Surrogate-model predictions

{"compound": "HfGeTe4(010) with a Pt2Si(112) overlayer", "method": "surrogate r²SCAN+rVV10", "remark": "this method failed a lab check: work of separation", "work of separation [J/m²]": 0.9}
{"compound": "AgInS2(110) with a Sb2Se3(101) overlayer", "method": "surrogate r²SCAN+rVV10", "work of separation [J/m²]": 0.3}